Estimates, from a fitted model

# ML-estimated rigidity modulus [GPa]; ML-estimated bulk modulus [GPa]; ML-estimated formation enthalpy [eV/atom]; ML-estimated highest phonon frequency [meV]
Ga0.7Zr0.3Co2: 69, 169, -0.32, 36
Ge0.4Al0.6: 38.4, 72, -0.07, 41
IBr3: 5.3, 8.6, -0.16, 30